ML-r2SCAN gives YBaSn2 (#38) a bulk modulus of 45.1 GPa.

ML-r2SCAN predicts that Sr6RhPt2 (#162) has a bulk modulus of 28.9 GPa.

ML-r2SCAN gives Lu7TcSi8O28 (#1) a bulk modulus of 136 GPa.

ML-r2SCAN predicts that Ca2InGa4Ni2BRh5 (#166) has a bulk modulus of 124 GPa.